Surrogate-model predictions

At the surrogate hybrid DFT (HSE06) level, titanium substituting for zirconium paired with silicon substituting for oxygen (Ti_Zr–Si_O) in monoclinic zirconia [P2_1/c] shows a binding energy (positive if they attract) (Si_O(-2) + Ti_Zr(-1) → Si_O–Ti_Zr(-3)) of 0.1 eV.